Surrogate-model predictions (not calculations)

Calculations on a neutral missing Ge atom in trigonal Fe₅Ge in P-3m1 (Ge-rich limit) with ML-DFT (r2SCAN) yield a ΔM_net of 1.17 μB. Calculations on a neutral missing C atom in monoclinic Nb₅C₂ in C2/c (C-rich limit) with ML-DFT (r2SCAN) yield a ΔM_net of 0.00 μB. With ML-DFT (r2SCAN), we obtain for a neutral missing La atom in rhombohedral LaCr₂Zn₂₀ in R-3m (La-rich limit) a ΔM_net of 0.02 μB. With ML-DFT (r2SCAN), we obtain for a neutral Zn vacancy in Zn2GeO4 in R-3 (Zn-rich) a ΔM_net of 1.63 μB. Calculations on a neutral missing Si atom in hexagonal U₂Pt₃Si in P6₃/mmc (Si-rich limit) with ML-DFT (r2SCAN) yield a ΔM_net of 0.26 μB. Calculations on a neutral missing Sb atom in tetragonal Ba₂Ge₃Sb₂O₂ in I4/mmm (Sb-rich limit) with ML-DFT (r2SCAN) yield a ΔM_net of 0.00 μB. With ML-DFT (r2SCAN), we obtain for a neutral missing O atom in orthorhombic Ag₂SeO₄ in Fddd (O-rich limit) a ΔM_net of 0.01 μB. With ML-DFT (r2SCAN), we obtain for a neutral missing La atom in tetragonal LaCoNb₃ in I4mm (La-rich limit) a ΔM_net of -0.01 μB.